ML-r2SCAN+rVV10 gives Pnma TiB(101) on I-42d CuGaS2(101) (remark: this method failed a lab check) an interfacial work of separation of 2.93 J/m². ML-r2SCAN+rVV10 gives Fm$\bar{3}$m Pt(111) grown on R3m BaTiO$_{3}$(11$\bar{2}$0) (remark: this method failed a lab check) an interfacial work of separation of 1.18 J/m². ML-r2SCAN+rVV10 gives Pm-3m BaMoO3(110) on P4mm BaTiO3(110), fit 2 (remark: this method failed a lab check) an interfacial work of separation of 2.93 J/m². ML-r2SCAN+rVV10 gives R-3m Ti8C5(0001) on Im-3m Fe(111) (remark: this method failed a lab check) an interfacial work of separation of 4.38 J/m². ML-r2SCAN+rVV10 predicts that F$\bar{4}$3m BeS(110) grown on Pn$\bar{3}$m Cu$_{2}$O(110) (remark: this method failed a lab check) has an interfacial work of separation of 0.90 J/m². ML-r2SCAN+rVV10 predicts that Fm-3m Cu(100) on C2/m Ga2O3(100) (remark: this method failed a lab check) has an interfacial work of separation of 0.96 J/m². ML-r2SCAN+rVV10 predicts that Fm-3m AgCl(100) on Pm-3m TiRu(110) (remark: this method failed a lab check) has an interfacial work of separation of 2.34 J/m². ML-r2SCAN+rVV10 predicts that Pnma PtSi(101) grown on Pnma NiSi(011) (remark: this method failed a lab check) has an interfacial work of separation of 2.88 J/m². ML-r2SCAN+rVV10 predicts that I4/mmm WSi$_{2}$(001) grown on R$\bar{3}$m KPrTe$_{2}$(0001) (remark: this method failed a lab check) has an interfacial work of separation of 0.33 J/m². ML-r2SCAN+rVV10 gives Pnma PtSi(100) grown on F$\bar{4}$3m CdTe(110) (remark: this method failed a lab check) an interfacial work of separation of 1.08 J/m². ML-r2SCAN+rVV10 gives Aea2 Si$_{2}$CN$_{4}$(100) grown on P4/nmm CaHCl(001) (remark: this method failed a lab check) an interfacial work of separation of 0.33 J/m². ML-r2SCAN+rVV10 predicts that Fm-3m Ac(100) on R-3c InF3(01-12) (remark: this method failed a lab check) has an interfacial work of separation of 3.67 J/m².